CuIrF6 (P-31c), (0001)-oriented surface, from the bulk band edges | ML-DFT-r2SCAN | ionization potential (IP): 7.7 eV
Y2ZrO5 (Cmcm), (110)-oriented surface, from the bulk band edges | ML-DFT-r2SCAN | ionization potential (IP): 6.1 eV
Li3Mg2Ni2IrO8 (Cmm2), (010)-oriented surface, from the bulk band edges | ML-r2SCAN+U | ionization potential (IP): 4.4 eV
ordered In0.5Al0.5P (P3m1), (11-20)-oriented surface, from the bulk band edges | ML-DFT-HSE06 | ionization potential (IP): 5.7 eV
C10H12F8 (P21/c), (10-4) surface, from the bulk band edges | ML-r2SCAN+rVV10 | ionization potential (IP): 7.2 eV
Sc3CrS6 (R-3), (11-23) surface, from the bulk band edges | ML-DFT-HSE06 | ionization potential (IP): 6.5 eV
As2Te3 (C2/m), (10-1)-oriented surface, from the bulk band edges | ML-DFT-HSE06 | ionization potential (IP): 5.0 eV
Nb3SnGeO5F13 (Fmm2), (101)-oriented surface, from the bulk band edges | ML-DFT-r2SCAN | ionization potential (IP): 9.8 eV
Ca2Ta2O7 (Cmcm), (112) surface, from the bulk band edges | ML-DFT-r2SCAN | ionization potential (IP): 6.3 eV
ordered PtSe0.5S1.5 (C2/m), (001)-oriented surface, from the bulk band edges | ML-r2SCAN+rVV10 | ionization potential (IP): 5.9 eV
AcPS (Pnma), (101)-oriented surface, from the bulk band edges | ML-DFT-HSE06 | ionization potential (IP): 4.0 eV
NaCa2InGe2 (Pnma), (001)-oriented surface, from the bulk band edges | ML-DFT-HSE06 | ionization potential (IP): 2.6 eV